| Formula | Functional | Remark | W_sep [J/m^2] |
|---|---|---|---|
| YCu5(11-21) on a Ta2GaSi(0001) [P63/mmc] substrate | ML-r²SCAN+rVV10 | this method failed a lab check | 3.90 |